# Neural-network predictions for real and hypothetical materials (not first-principles results)

LaYCo4Ge4 (Ama2) | ML-DFT-r2SCAN | lowest plasmon frequency 15.8 eV
Rb2WF8 (Imm2) | ML-r²SCAN+rVV10 and r²SCAN | ⟨ħω_LO⟩ 29.4 meV
Cs3Ca2PaBe3S3O6 (Pmma) | ML-r²SCAN+rVV10 | estimated SOC-corrected minimum direct gap 2.32 eV
TaPt4Zn3 intermetallic (P4/mmm) | ML-DFT-r2SCAN | D(EF) with spin-orbit interaction 0.305 per eV per atom
gallium iron silicide Ga12FeSi3 (Pmmm) | ML-DFT-r2SCAN | magnetic polarization J 0.006 T
potassium aluminum molybdate (C2/c) | ML-DFT-r2SCAN | phonon free energy at 50 K 73.2 meV/atom
K2Ti3NiN2O16 (P2_1/m) | ML-r²SCAN+U | average sound velocity 2.95 km/s
hafnium tin boride Hf2SnB (P6_3/mmc) | ML-DFT-r2SCAN | rms electron group velocity at EF 6.73 ×10⁵ m/s
GaGePtO6 (P4_2nm) | ML-r²SCAN+U | phonon free energy at 600 K -19 meV/atom
CuGaSe2 (I-42d), As on Ga's site | ML-DFT-HSE06 (remark: further charges may be stable) | (+/0) defect level below the bottom of the conduction band 0.78 eV
cobalt chloride CoCl5 (I4/mcm) | ML-DFT-r2SCAN | σ_abs/V for a small spherical nanoparticle in water at λ = 400–700 nm 24.6 μm²/μm³
BaHfSi3O9 (P-6c2) | ML-r²SCAN shifted to the HSE06 gap | index of refraction at 589 nm 1.66
orthorhombic iron disilicide, copper-on-silicon substitution, in the growth environment that most promotes this defect | ML-r²SCAN with HSE06 band edges (remark: further charges may be stable) | energy of formation for net charge 0 with the electron chemical potential at the VBM 2.21 eV
C3H12NNaO8P2 (P-1), chlorine-on-oxygen substitution | ML-r²SCAN+rVV10 with HSE06 band edges (remark: further charges may be stable) | (+/0) defect level below the bottom of the conduction band 2.82 eV
Li3Y3VPb2Cl18 (P-31c) | ML-r²SCAN+U shifted to the HSE06 gap | birefringence (λ = 589 nm) 0.0133
silver cadmium aluminum sulfide AgCd2AlS4 (I-42m) | ML-DFT-r2SCAN | wavenumber of the most intense infrared band 390 1/cm